A machine-learned model estimated all of the following values to approximate the stated functional; they are not calculations or measurements. Some random noise has been added.

At the ML-estimated HSE06 hybrid DFT level, the cumulative binding energy for the S2TeV complex in diamond cubic Si (Fd-3m) (remark: all defects neutral) is about 8.5 eV.
Next is vanadium at a substitutional site next to Cu at a substitutional site in silicon-I, where ML-estimated HSE06 hybrid DFT puts the binding energy (positive if they attract) (between neutral defects) at 1.9 eV.
For the film-substrate work of separation (including relaxation, with the impurity remaining on the surface where it is more stable) for TaN-ended Ta2N (11-21) (ε-Fe2N type) covered first with O impurities at 1.4e15 cm⁻² and then with Ag (111) (remark: this method has passed no lab check, and failed one on pairs that react), the ML-estimated r2SCAN+rVV10 value is 1.1 J/m².
Checked the ML-estimated HSE06 hybrid DFT binding energy (positive if they attract) (between neutral defects) for a Ta interstitial complexed with substitutional W on the B site (Ta_i–W_B) in cubic boron monoarsenide (#216) and got 2.3 eV.
Within ML-estimated r2SCAN+rVV10, the interfacial work of separation (both surfaces relaxed, impurity retained by the one that binds it more strongly) for an overlayer of W (110) on N-ended TaN (10-12) (tungsten carbide structure) with 11.7 Mn atoms per square nanometre at the buried interface (remark: this method has passed no lab check, and failed one on pairs that react) comes to about 4.1 J/m².
The ML-estimated r2SCAN+rVV10 functional places the work of separation (relaxed separated slabs minus the joined interface, per unit area, with the impurity on its preferred side) for an interface holding 5.9e14 atoms/cm² of P between Cu3Au (111) and ZrO2 (101) (tetragonal zirconia structure) (remark: this method failed a lab check: a work of adhesion's change between two substrates) at 0.59 J/m².
With ML-estimated r2SCAN+rVV10, the relaxed work of separation (cost per unit area of detaching the film, with the impurity on the more favourable face) for a layer of Pt (111) on a substrate of O-ended PtCoO2 (0001) (delafossite type) with an amount of P equivalent to 0.57 ML sandwiched between them (remark: this method has passed no lab check, and failed one on pairs that react) is 1.51 J/m².
In ML-estimated HSE06 hybrid DFT, the E$_{b}$ (neutral pair from neutral constituents, positive means attraction) associated with a Sr dopant on a Ge site adjacent to a Pt interstitial defect in zinc blende Si$_{0.5}$Ge$_{0.5}$ (atomically ordered alloy) is 2.86 eV.
The ML-estimated HSE06 hybrid DFT prediction for the binding energy (positive if they attract) (between neutral defects) of the V(Si)-La(Si) associate in sinoite (disilicon dinitride oxide) is about 4.0 eV.
Within the ML-estimated r2SCAN meta-GGA approximation, the best-site segregation energy for the N_i defect at the boundary between Ge (110) and a film of Ti5Si3 (Mn5Si3 type) (remark: an idealized interface) takes the value -2.9 eV.
